Machine-learning estimates, not calculations

Formula  Method  Remark  Interfacial work of separation [J/m^2]
Re (0001)/GaPO4 (0001)  estimated r2SCAN+rVV10  this method failed a lab check: work of separation  2.38
Pm-3m Ti3AlN(110) on R-3m LaCuO2(01-12)  estimated r2SCAN+rVV10  this method failed a lab check: work of separation  2.53
Ti5Al2C3 (0001)/Bi2O2Te (112)  estimated r2SCAN+rVV10  this method failed a lab check: work of separation  4.38
Im-3m Nb(100) on F-43m InSb(100)  estimated r2SCAN+rVV10  this method failed a lab check: work of separation  2.78